In place of calculations or measurements, all entries below give a machine-learned model's estimate of what the named method would yield. Some random noise has been added.

In this work, the work of separation (relaxed, with the impurity staying on whichever surface gives the lower energy) for an interface holding 3.3e14 O atoms per square centimetre between W(110) and B-ended CuAl2-type Mo2B(001) (remark: this method has passed no lab check, and failed one on pairs that react) at the ML-estimated r2SCAN+rVV10 level is 3.69 J/m2.
Modelling NiAl(110) in contact with FeB-type TiB(210) across an interface containing O at a dose of 1.1e15 cm^-2 (remark: this method has passed no lab check, and failed one on pairs that react) with ML-estimated r2SCAN+rVV10, one finds that the work of adhesion (energy per area to part the interface into relaxed surfaces, leaving the impurity where the energy is lower) is about 1.2 J/m2.
What does ML-estimated r2SCAN give for the bulk-to-interface transfer energy (dopant energy at the best interface site minus that in the semiconductor) of the In (body-centred tetragonal)/Si(110) interface with Al at a site normally held by Si (remark: an idealized interface)? -1.55 eV.
Based on ML-estimated r2SCAN, the best-site segregation energy (interface minus semiconductor interior) for substitutional Ga on the Ge site at the interface of Ge(111) with an overlayer of Zr2Si (remark: an idealized interface) is estimated at -1.2 eV.
Within the ML-estimated HSE06 approximation, the pair dissociation energy (energy needed to split the neutral pair into isolated neutral defects) for substitutional Sc on the Si site directly beside one Na atom in an interstitial position in SiGe (F-43m) takes the value about 1.8 eV.
ML-estimated r2SCAN puts the interfacial segregation energy (energy at the preferred interface site, taking the semiconductor interior as zero) for a single Cl interstitial at the junction of Zr5Ge3 and Si(110) (remark: an idealized interface) at -3.62 eV.
If you need the binding energy (energy released when two neutral defects form a neutral pair) for the nearest-neighbour configuration of a single Al atom replacing Zn and a vacancy on the Zn sublattice in zinc-blende ZnS, ML-estimated HSE06 gives about 3.96 eV.
Entry for the Pd(111)-on-orthorhombic perovskite-type SrSnO3(001) interface carrying 1/3 ML of Cr (remark: not checked against measurements): ML-estimated r2SCAN interfacial work of separation (both surfaces relaxed, impurity retained by the one that binds it more strongly) = about 2.31 J/m2.
The short answer is that the ML-estimated r2SCAN segregation energy per atom (most stable interface position minus a position inside the semiconductor) for the Ti5Si3/Ge(001) heterointerface hosting a single Hf interstitial (remark: an idealized interface) is -2.49 eV.
As for the AuCu3/SiGe(001) heterointerface hosting the Ni interstitial (remark: an idealized interface), the dopant segregation energy (positive if the dopant prefers the semiconductor interior to every interface site) with ML-estimated r2SCAN comes out at -0.96 eV.
For the Ge_Si substitutional defect at the boundary between Si(001) and a film of Er (remark: an idealized interface), we find the ML-estimated r2SCAN minimum segregation energy (interface minus semiconductor interior, at the most favourable site) to be 0.2 eV.
Note that the ML-estimated HSE06 interstitial detachment energy (cost of moving the added interstitial far from the cluster, all species neutral) for C at an interstitial site added to a vacancy decorated with one Zn on adjacent substitutional sites in silicon is 5.39 eV.
For the work of separation (relaxed separated slabs minus the joined interface, per unit area, with the impurity on its preferred side) for W(110) on molybdenum disilicide-type WSi2(110) with F at a dose of 8.5e14 cm^-2 trapped beneath the film (remark: this method has passed no lab check, and failed one on pairs that react), the ML-estimated r2SCAN+rVV10 value is 1.2 J/m2.
Method: ML-estimated r2SCAN; property: work of adhesion (energy per area to part the interface into relaxed surfaces, leaving the impurity where the energy is lower); structure: the W(110)-on-α-cristobalite-type SiO2(101) interface carrying 9.8e14 S atoms per square centimetre (remark: not checked against measurements); value: 0.04 J/m2.
If ML-estimated r2SCAN+rVV10 is used for an interface holding O at an areal density of 2.3 nm^-2 between W(110) and MnP-type PtSi(111) (remark: this method has passed no lab check, and failed one on pairs that react), the resulting relaxed separation work (lower of the values for leaving the impurity on the film or on the substrate) is 3.6 J/m².
ML-estimated r2SCAN+rVV10 puts the relaxed separation energy per unit area for Cd(0001) on MnP-type NiGe(111) with 1.2e15 S atoms per square centimetre between them (remark: this method has passed no lab check, and failed one on pairs that react) at 1.1 J/m².
The ML-estimated r2SCAN data give the relaxed interfacial work of separation for WSi-ended W5Si3-type W5Si3(110) covered first with N at an areal density of 7.0 nm^-2 and then with Ga(010) (remark: not checked against measurements) as about 1.58 J/m².
For the first-neighbour pair formed by La at a site normally held by Ga and La at a site normally held by Ga in GaSb, the binding energy (separated minus paired, all defects neutral) at the ML-estimated HSE06 level of theory is 1.57 eV.
